Values estimated by a neural network (not calculations).

## a-(Ti₀.₆Si₀.₂₁Hf₀.₁₉)O₂
ML-r2SCAN with HSE06's shift results
remark: a learned potential made the glass; this method failed a lab check
estimated Tauc optical gap: 4.2 eV

## a-Si₂₄.₆Al₁₁.₉Ba₄.₅O₃₄.₃N₂₄.₈
ML-r2SCAN with HSE06's shift results
remark: a learned potential made the glass; this method failed a lab check
estimated Tauc optical gap: 5.0 eV

## amorphous Mg/K-doped La₂O₃ (15 cation % Mg and 4 cation % K)
ML-r2SCAN with HSE06's shift results
remark: a learned potential made the glass; this method failed a lab check
estimated Tauc optical gap: 4.8 eV

## amorphous Ta48Ni22Ge17Si13 oxide
ML-r2SCAN with HSE06's shift results
remark: a learned potential made the glass; this method failed a lab check
estimated Tauc optical gap: 4.8 eV

## a-W-Si-Ca-O (cation ratio W:Si:Ca = 53:35:12)
ML-r2SCAN with HSE06's shift results
remark: a learned potential made the glass; this method failed a lab check
estimated Tauc optical gap: 4.4 eV

## amorphous barium-arsenic-antimony (57 at.% Ba, 20 at.% As and 23 at.% Sb)
ML-r2SCAN with HSE06's shift results
remark: a learned potential made the glass; this method failed a lab check
estimated Tauc optical gap: 1.7 eV

## amorphous Lu60Al28Fe12 oxide
ML-r2SCAN with HSE06's shift results
remark: a learned potential made the glass; this method failed a lab check
estimated Tauc optical gap: 4.4 eV

## a-Si-B-Al-O (cation ratio Si:B:Al = 45:33:22)
ML-r2SCAN with HSE06's shift results
remark: a learned potential made the glass; this method failed a lab check
estimated Tauc optical gap: 7.2 eV

## amorphous Al75Mg14Ba11 oxide
ML-r2SCAN with HSE06's shift results
remark: a learned potential made the glass; this method failed a lab check
estimated Tauc optical gap: 5.5 eV

## a-Hf-Nb-Na-O (cation ratio Hf:Nb:Na = 65:28:7)
ML-r2SCAN with HSE06's shift results
remark: a learned potential made the glass; this method failed a lab check
estimated Tauc optical gap: 4.4 eV

## a-Ba-Nb-O (cation ratio Ba:Nb = 51:49)
ML-r2SCAN with HSE06's shift results
remark: a learned potential made the glass; this method failed a lab check
estimated Tauc optical gap: 4.9 eV

## amorphous indium-antimony-selenium (22 at.% In, 26 at.% Sb and 52 at.% Se)
ML-r2SCAN with HSE06's shift results
remark: a learned potential made the glass; this method failed a lab check
estimated Tauc optical gap: 0.9 eV

## a-Si₂₄.₅Al₁₃.₃Ca₅.₂O₂₂.₈N₃₄.₂
ML-r2SCAN with HSE06's shift results
remark: a learned potential made the glass; this method failed a lab check
estimated Tauc optical gap: 4.9 eV

## a-Ti-Zn-Nb-O (cation ratio Ti:Zn:Nb = 73:19:8)
ML-r2SCAN with HSE06's shift results
remark: a learned potential made the glass; this method failed a lab check
estimated Tauc optical gap: 4.0 eV

## amorphous zinc-antimony-tellurium (22 at.% Zn, 37 at.% Sb and 41 at.% Te)
ML-r2SCAN with HSE06's shift results
remark: a learned potential made the glass; this method failed a lab check
estimated Tauc optical gap: 0.6 eV

## amorphous Al76Si15Ca9 oxynitride with 17% N
ML-r2SCAN with HSE06's shift results
remark: a learned potential made the glass; this method failed a lab check
estimated Tauc optical gap: 5.2 eV

## amorphous As23S77
ML-r2SCAN with HSE06's shift results
remark: a learned potential made the glass; this method failed a lab check
estimated Tauc optical gap: 2.2 eV

## a-Si₃₂.₈B₅.₈O₃₅.₆N₂₅.₈
ML-r2SCAN with HSE06's shift results
remark: a learned potential made the glass; this method failed a lab check
estimated Tauc optical gap: 5.2 eV

## a-Si₂₁.₄P₁₂.₆O₄₉.₅N₁₆.₅
ML-r2SCAN with HSE06's shift results
remark: a learned potential made the glass; this method failed a lab check
estimated Tauc optical gap: 5.8 eV

## a-W-Zr-O (cation ratio W:Zr = 66:34)
ML-r2SCAN with HSE06's shift results
remark: a learned potential made the glass; this method failed a lab check
estimated Tauc optical gap: 4.2 eV

## amorphous Al58Si26Zr16 oxide
ML-r2SCAN with HSE06's shift results
remark: a learned potential made the glass; this method failed a lab check
estimated Tauc optical gap: 5.7 eV

## a-Si₂₂.₁Sr₆.₆Zr₄.₈Nb₃.₃O₅₁.₈N₁₁.₄
ML-r2SCAN with HSE06's shift results
remark: a learned potential made the glass; this method failed a lab check
estimated Tauc optical gap: 4.1 eV

## a-Hf-Si-Al-O (cation ratio Hf:Si:Al = 75:19:6)
ML-r2SCAN with HSE06's shift results
remark: a learned potential made the glass; this method failed a lab check
estimated Tauc optical gap: 5.7 eV

## a-Hf-Zr-Ba-O (cation ratio Hf:Zr:Ba = 55:29:16)
ML-r2SCAN with HSE06's shift results
remark: a learned potential made the glass; this method failed a lab check
estimated Tauc optical gap: 5.4 eV

## amorphous gallium-aluminum-sulfur (16 at.% Ga, 6 at.% Al and 78 at.% S)
ML-r2SCAN with HSE06's shift results
remark: a learned potential made the glass; this method failed a lab check
estimated Tauc optical gap: 2.0 eV

## amorphous indium-germanium-arsenic-tellurium (9 at.% In, 7 at.% Ge, 25 at.% As and 59 at.% Te)
ML-r2SCAN with HSE06's shift results
remark: a learned potential made the glass; this method failed a lab check
estimated Tauc optical gap: 0.7 eV

## silver-indium amorphous alloy (74 at.% Ag and 26 at.% In)
ML-r2SCAN with HSE06's shift results
remark: a learned potential made the glass; this method failed a lab check
estimated Tauc optical gap: 1.9 eV

## amorphous Ga-doped SiO₂ (15 cation % Ga)
ML-r2SCAN with HSE06's shift results
remark: a learned potential made the glass; this method failed a lab check
estimated Tauc optical gap: 5.8 eV

## amorphous Hf69P17Mg14 oxide
ML-r2SCAN with HSE06's shift results
remark: a learned potential made the glass; this method failed a lab check
estimated Tauc optical gap: 5.7 eV

## amorphous Ge44Sb30Se26
ML-r2SCAN with HSE06's shift results
remark: a learned potential made the glass; this method failed a lab check
estimated Tauc optical gap: 0.3 eV

## a-La-Ti-Nb-O (cation ratio La:Ti:Nb = 56:27:17)
ML-r2SCAN with HSE06's shift results
remark: a learned potential made the glass; this method failed a lab check
estimated Tauc optical gap: 4.6 eV

## amorphous Nb30Hf28Sr22La20 oxide
ML-r2SCAN with HSE06's shift results
remark: a learned potential made the glass; this method failed a lab check
estimated Tauc optical gap: 4.7 eV